# Machine-learning estimates for possibly hypothetical materials (not simulated directly)

Within an ML model of a dielectric-dependent hybrid + SOC, the β-AlGaO$_3$/β-Al$_{1.5}$In$_{0.5}$O$_3$ heterojunction (substrate: β-Ga$_2$O$_3$(010)) (remark: this method failed a lab check) is found to have a hole barrier from the first layer into the second of 0.24 eV.
Within ML-r2SCAN, a dilute solid solution of magnesium in hexagonal Zr (space group P6$_3$/mmc) is found to have a heat of solution from its element of 0.23 eV.
Within ML-r2SCAN with HSE06's shift, amorphous Te-P-Sb (33 at.% P and 24 at.% Sb, balance Te) (remark: a learned potential made the glass; this method failed a lab check) is found to have an estimated Tauc gap of 0.60 eV.
the a-Si$_2$B$_2$O$_7$/ML MoS$_2$ insulator-semiconductor interface was studied in ML-r2SCAN with hybrid band edges (remark: a learned potential made the glass; this method failed a lab check), where its electron barrier equals 3.55 eV.